Estimated by a model fitted to DFT

{"formula": "ferroelectric orthorhombic hafnia", "case": "Zr–W defect pair (ZrHf–WHf)", "xc": "ML-estimated HSE06", "remark": "shallow levels aren't counted", "(-3/-4) thermodynamic transition level above the valence band edge [eV]": 5.4}